Estimated by a model fitted to DFT

Crystal & Theory & Interfacial work of separation [J/m2] \\
\hline
cubic SrPd$_{2}$ (100)/MgCu2-type YNi$_{2}$ (100) interface & ML-predicted r2SCAN+rVV10 & 2.5 \\
half-Heusler DyNiSb (110)/rhombohedral B$_{6}$As (10$\bar{1}$1) interface & ML-predicted r2SCAN+rVV10 & 2.51 \\